According to ML-HSE, Fr2RhOCl5 [Cmcm] has an optical permittivity ε_opt of 3.24.
At the ML-PBEsol+U level, CaCuF4 [I4/mcm] shows an optical permittivity ε_opt of 2.52.
According to ML-r²SCAN and r²SCAN+rVV10, Tl2HfO3 [P21] has an optical permittivity ε_opt of 5.27.
According to ML-r²SCAN and r²SCAN+rVV10, Hf3SiS8 [C2/m] has an optical permittivity ε_opt of 6.74.
According to ML-r²SCAN, Ag2ZnSiTeS3 [Cm] has an optical permittivity ε_opt of 6.76.
At the ML-HSE level, ZnSnN2 [Pmc21] shows an optical permittivity ε_opt of 6.34.
According to ML-r²SCAN, Nd2PtO4 [Cmce] has an optical permittivity ε_opt of 6.17.
At the ML-r²SCAN+U and HSE06 level, Mg2TiTaO6 [P21/m] shows an optical permittivity ε_opt of 4.22.
According to ML-HSE, Li2GaAu2F15 [Pmmn] has an optical permittivity ε_opt of 2.42.
According to ML-HSE, Zr3Sn4Ge7Au4I14 [P-1] has an optical permittivity ε_opt of 9.9.
At the ML-r²SCAN level, ScGaO3 [C2/c] shows an optical dielectric constant calculated with r2SCAN of 3.86.
At the ML-HSE level, La2MgZrO6 [Ibca] shows an optical permittivity ε_opt of 3.85.
According to ML-r²SCAN, KSc(CO3)2 [R-3] has an optical permittivity ε_opt of 2.73.
At the ML-HSE level, BaFeSi4O10 [P21212] shows an optical permittivity ε_opt of 2.55.
At the ML-HSE level, Na4Ca2MgSi2As6 [C2/m] shows an optical permittivity ε_opt of 7.43.
At the ML-HSE06, on the structure from r²SCAN level, NdBN3H3 [P63/m] shows an ion-clamped dielectric constant from the HSE06 hybrid functional of 3.81.
According to ML-HSE, Ti2AlPO6 [R-3m] has an optical permittivity ε_opt of 4.88.
According to ML-r²SCAN and r²SCAN+rVV10, YBiSe3 [P21/m] has an optical permittivity ε_opt of 8.6.
According to ML-HSE, Zn15SnSi8O32 [P1] has an optical permittivity ε_opt of 3.02.
According to ML-r²SCAN, Pb5Hf4TiO15 [R3m] has an optical permittivity ε_opt of 5.56.
According to ML-HSE, FeScTaO5 [R-3m] has an optical permittivity ε_opt of 4.22.
According to ML-r²SCAN, SrNdGaGeO6 [Pc] has an optical dielectric constant calculated with r2SCAN of 4.25.
According to ML-HSE, BaHfSe3 [Cmcm] has an optical permittivity ε_opt of 7.86.
According to ML-r²SCAN and PBEsol+U, Ba2Cu2ZnO2S2 [I4/mmm] has an optical permittivity ε_opt of 6.95.
According to ML-r²SCAN+U and HSE06, Li10Zn4O9 [P42/nmc] has an optical permittivity ε_opt of 3.11.
At the ML-r²SCAN level, LaTiTa3O11 [C2] shows an optical dielectric constant calculated with r2SCAN of 5.14.
According to ML-r²SCANh, Sr(OH)Cl [P63mc] has an optical permittivity ε_opt of 2.58.
At the ML-HSE level, BaCaMnSe3 [Cmcm] shows an optical permittivity ε_opt of 5.23.
According to ML-r²SCAN, BaAuH [P4/nmm] has an optical permittivity ε_opt of 9.6.
According to ML-HSEsol, ordered Mg0.5Cd0.5Se [P-4m2] has an optical permittivity ε_opt of 5.05.
At the ML-HSE level, La3Al5SnO14 [P321] shows an optical permittivity ε_opt of 3.31.
At the ML-r²SCAN level, ordered Si2As1.6P2.4W [Imm2] shows an optical permittivity ε_opt of 14.0.